Estimated by a model fitted to DFT

With estimated HSE06, we obtain for Se on N's site next to Sn on Si's site in β-Si3N4 a binding energy of the pair in charge state +1 of -0.12 eV.
With surrogate HSE06, we obtain for Mg(i)^0 in Al2O3 (corundum) a migration enthalpy of 1.77 eV.
Calculations on Au on the C sublattice with one Ti atom in place of a host Si atom as its nearest neighbour in 4H-SiC [P63mc] with estimated HSE06 yield a fixed-charge binding energy (q = -2) of 1.12 eV.
With estimated HSE06, we obtain for Nb substituting for Hf beside C at an O site in polar orthorhombic HfO2 [Pca21] (remark: shallow levels aren't counted) a -4/-5 charge-state transition energy above the VBM of 5.94 eV.
With surrogate HSE06, we obtain for interstitial H next to interstitial N in InGaZnO4 [P2/m] (an ordered alloy) (remark: shallow levels aren't counted) a ε(+1/0) measured down from the conduction band edge of 1.62 eV.
Calculations on the -2 state of Cu substituting Ca and migrating via a Ca vacancy in fluorite CaF2 with ML-predicted r2SCAN yield a hopping barrier for long-range diffusion of 1.84 eV.
Calculations on the As_O-Ga_In pair in bixbyite In2O3 with surrogate HSE06 (remark: shallow levels aren't counted) yield a E(+5/+3) − E_VBM of 1.1 eV.
Calculations on a complex of a vacant oxygen site and interstitial nitrogen in beta-Ga2O3 [C2/m] with ML-HSE06 yield a E_B (neutral) of 1.63 eV.
With ML-HSE06, we obtain for the Ag_Ga-O_As complex in zinc-blende GaAs [F-43m] (remark: shallow levels aren't counted) a 0/-1 level relative to the VBM of 0.26 eV.
With ML-HSE06, we obtain for the Ni interstitial immediately neighbouring substitutional P on the Si site in hafnon (HfSiO4) (remark: shallow levels aren't counted) a depth of the -3/-5 level below the CBM of 0.32 eV.
With ML-predicted r2SCAN, we obtain for interstitial Ru diffusion in BeO [P63mc] (wurtzite, charge +2) a migration barrier of 2.3 eV.
Calculations on the 1NN complex of one Si atom in place of a host S atom with the Ca_W substitutional defect in bulk 2H-WS2 with surrogate HSE06 (remark: shallow levels aren't counted) yield a transition level above valence band (+1/0) of 0.28 eV.
Calculations on one La atom in place of a host Ga atom and a single Be atom replacing Ga on neighbouring sites in alpha-GaN with ML-estimated HSE06 yield a pair binding energy for a Fermi level at the valence band's top of 1.04 eV.
With ML-predicted HSE06, we obtain for the Sc_Zn-C_i complex in zinc-blende ZnS (remark: shallow levels aren't counted) a +1/0 ionization level above the VBM of 1.86 eV.
Calculations on the Si-on-Ti substitution directly beside substitutional Mg on the Ti site in rutile (TiO2) with estimated HSE06 (remark: shallow levels aren't counted) yield a E(0/-2) − E_VBM of 0.56 eV.
Calculations on one Ga atom in place of a host Si atom directly beside one Na atom in an interstitial position in orthorhombic Si2N2O with surrogate HSE06 yield a neutral-state association energy of 6.05 eV.
Calculations on arsenic in place of one silicon atom next to palladium in place of one silicon atom in diamond cubic Si [Fd-3m] with estimated HSE06 yield a binding energy for E_F pinned at mid-gap of 0.49 eV.
With ML-predicted HSE06, we obtain for Te substituting for C beside a P atom occupying a C site in cubic diamond (C) a complex binding energy for total charge +3 of -3.57 eV.
With ML-estimated HSE06, we obtain for Se substituting for O and a single Na atom replacing Zn side by side in wurtzite ZnO [P63mc] a pair binding energy (Na_Zn(-1) + Se_O(0) → Na_Zn–Se_O(-1)) of -0.11 eV.
Calculations on tantalum in place of one tungsten atom paired with a Fe_i interstitial in 2H-WSe2 [P63/mmc] with ML-HSE06 yield a binding energy (positive if they attract) (Ta_W(-1) + Fe_i(+2) → Ta_W–Fe_i(+1)) of 0.96 eV.
Calculations on Zn at a site normally held by Zr and an interstitial H atom on neighbouring sites in HfZrO4 [Pc] (an ordered alloy) with surrogate HSE06 yield a binding energy for E_F pinned at the host's own trapped hole's level of 0.43 eV.
Calculations on the S_O-V_O pair with charge +2 in tetragonal ZrO2 with ML-estimated r2SCAN yield a rate-limiting migration barrier of 1.6 eV.
Calculations on the Si_Ge-V_Ge pair in the 0 charge state in germanium with estimated r2SCAN yield a migration barrier of 1.01 eV.
Calculations on substitutional I on the Si sublattice diffusing with a Si vacancy in fluorite-type CoSi2 with surrogate r2SCAN yield a migration barrier of 2.06 eV.
With estimated HSE06, we obtain for substitutional N on the O sublattice next to a vacancy on the O site in cuprite Cu2O a binding energy (Fermi level at mid-gap) of 0 eV.
With ML-HSE06, we obtain for Li in place of one Si atom next to a N atom occupying an O site in α-quartz SiO2 a complex binding energy for total charge +2 of 4.34 eV.
Calculations on arsenic in place of one indium atom paired with arsenic in place of one phosphorus atom in zinc-blende InP with ML-predicted HSE06 yield a binding energy (positive if they attract) (Fermi level at mid-gap) of 0.3 eV.
With surrogate HSE06, we obtain for substitutional Al on the La sublattice next to S substituting for O in hexagonal La2O3 an energy gain upon Al_La(0) + S_O(+4) → Al_La–S_O(+4) of 1.83 eV.
With ML-HSE06, we obtain for the Fe_B-F_i pair in c-BN (remark: shallow levels aren't counted) a -1/-2 transition level relative to the CBM (downward) of 1.07 eV.
Calculations on Hf on Ga's site next to interstitial Cu in CuAu-type InGaAs2 (an ordered alloy) with ML-HSE06 yield a binding energy with the Fermi level at the conduction band's bottom of -0.18 eV.
Calculations on the -1 state of Sb on interstitial sites in AlAs (zinc-blende) with ML-estimated HSE06 yield a long-range migration barrier of 1.1 eV.
With surrogate HSE06, we obtain for Be on the Ge site paired with the O vacancy in argutite (GeO2) a binding energy (positive if they attract) (between neutral defects) of 5.75 eV.